Machine-learning estimates (not simulated directly).

a-SiO$_2$ with a crystalline HfTiC$_2$ metal gate | ML-r2SCAN meta-GGA (remark: a learned potential made the glass; this method failed a lab check) | effective work function (EWF) 4.47 eV
cadmium telluride (001) contacted by Ag$_3$Sn | ML-r²SCAN with HSE06 band edges (remark: this method failed a lab check) | barrier height Φ$_{Bn}$ 0.36 eV
amorphous Co93Ta7 | ML-r2SCAN meta-GGA (remark: a learned potential made the glass; the modulus is about 15% above a fully relaxed glass's) | modulus of elasticity 165 GPa
Ba12Bi3Te2As6O36 (C2/m), (310) surface, from the bulk band edges | ML-r2SCAN meta-GGA | ionization energy 3.97 eV
Zn$_4$In$_4$As$_3$S$_4$N (P$\bar{1}$, No. 2) | ML-r²SCAN and r²SCAN+rVV10 | ε(0) 12.5
Ta6PdC5 (P63/mmc) | ML-r2SCAN meta-GGA | orientation-averaged linear expansion coefficient α(300 K) 5.8 ppm/°C
Sr8Ga7 (P213) | ML-r2SCAN meta-GGA | shear modulus 19.2 GPa
MgNi6ZnC2 (Fm-3m) | ML-r2SCAN meta-GGA | shear modulus 66 GPa
SrNb$_2$O$_4$ (Pbcm, No. 57) | ML-r²SCAN, quasi-harmonic to first order | r2SCAN-calculated average linear thermal expansivity at T = 300 K 6.2 ppm/°C
Tb$_6$Hf$_2$In$_3$Cu$_{10}$Sb$_4$ (P4/mbm, No. 127), neutral point defect V$_{\mathrm{In}}$, In-rich | ML-r2SCAN meta-GGA | defect formation enthalpy ΔH$_f$ 2.30 eV
Sc$_2$ZrTc (Cmcm, No. 63) | ML-r2SCAN meta-GGA | plasma frequency 3.07 eV
La0.5Bi0.5Al0.5Sc0.5O3/SrZrO3 on KNb0.75Sb0.25O3(001) | an ML model of a dielectric-dependent hybrid with spin–orbit coupling (remark: this method failed a lab check) | valence-band offset (first layer minus the second layer) 1.05 eV